README: all listed values are machine-learned estimates of what the stated method would give and should not be cited as calculations or measurements. Some random noise has been added.

System: the Ru interstitial directly beside substitutional Zn on the Ge site in SiGe; functional: surrogate HSE06; binding energy (separated minus paired, all defects neutral): 2.1 eV.
Property: complex binding energy (sum of the two neutral formation energies minus that of the neutral pair); system: a complex of Mn at an interstitial site and the La_Si substitutional defect at nearest-neighbour separation in silicon; surrogate HSE06 value: 2.14 eV.
If you need the interstitial-to-cluster binding energy for silicon containing interstitial Al attached to a vacant site bordered by one Te in substitutional positions (remark: all defects neutral), surrogate HSE06 gives about 4.9 eV.
For an extra B atom between lattice sites bound to a complex of one vacancy and three N on adjoining lattice sites in silicon (remark: all defects neutral), the surrogate HSE06 interstitial-to-cluster binding energy is 3.0 eV.
In surrogate HSE06, the trap binding energy (last interstitial only, all species neutral, positive if trapped) associated with Cr at an interstitial site attached to the vacancy-centred Zn3V cluster in silicon is 2.0 eV.
Turning to one La atom in place of a host Ge atom next to the Ca_Si substitutional defect in SiGe, ordered as zinc blende (the real alloy is random), the surrogate HSE06 neutral-pair binding energy amounts to 2.97 eV.
The value we adopt for the surrogate HSE06 interstitial-to-cluster binding energy of a complex of one vacancy and two P on adjoining lattice sites in Si after capturing the H_i defect (remark: all defects neutral) is about 2.4 eV.
The value we adopt for the surrogate HSE06 neutral complex binding energy of germanium containing an extra H atom between lattice sites and the Pt_Ge substitutional defect as nearest neighbours is 2.37 eV.
For the capture energy (drop in energy on adding one neutral interstitial to the neutral cluster) of Si containing one Al atom in an interstitial position attached to a dopant-vacancy complex of composition Be4V, surrogate HSE06 yields 3.2 eV.
This section concerns the nearest-neighbour pair of the F interstitial and substitutional Y on the Ge site in SiGe (F-43m), whose neutral complex binding energy in surrogate HSE06 is 2.3 eV.
With the surrogate HSE06 functional, the neutral binding energy (referenced to the two isolated neutral defects, positive if pairing is favoured) for substitutional H on the Si site and the Co interstitial side by side in SiGe works out to 2.6 eV.
When a complex of one Sc atom in place of a host Ge atom and O occupying one Ge site at nearest-neighbour separation in SiGe, ordered as zinc blende (the real alloy is random) is treated with surrogate HSE06, the neutral-state binding energy is 3.0 eV.
In surrogate HSE06, the total binding energy (fully separated minus clustered, neutral charge states throughout) associated with a cluster of four Se substituted next to a vacancy in germanium is 8.7 eV.
